Crystal & Symmetry & Method & Remark & Predicted energy band gap [eV] \\
\hline
Ca₂Ba₂As₂O & I4/mmm & ML-HSE06 & - & 1.2 \\
RaCN₂ & I4̄2d & ML-HSE06 & - & 4.2 \\
Mg₂Sr₄B₃C₉O₁₅N₉ & R3 & ML-HSE06 & - & 6.0 \\
La3CoGaO7 & P3m1 & ML-HSE06 & - & 3.6 \\
KHoZnTe₃ (potassium holmium zinc telluride) & Cmcm & ML-HSE06+D3 & 4f levels left out & 2.0 \\
Sn₂PoO₆ & C2 & ML-HSE06 & - & 3.4 \\
Al3SnSb2TeS2 & Pbcn & ML-HSE06 & - & 1.3 \\
BaSrTi8O12 & P42/nmc & ML-HSE06 & - & 0.0 \\
Pt₂MnS₄ (platinum manganese sulfide) & Imma & ML-HSE06 & - & 0.0 \\
Mg₃SrNb₂O₉ (magnesium strontium niobium oxide) & P6₃/m & ML-HSE06 & - & 5.5 \\
Ca₃PbSe₄ (calcium lead selenide) & I4/mmm & ML-HSE06 & - & 1.8 \\
NaTh2B3N6 & P-4m2 & ML-HSE06 & - & 2.3 \\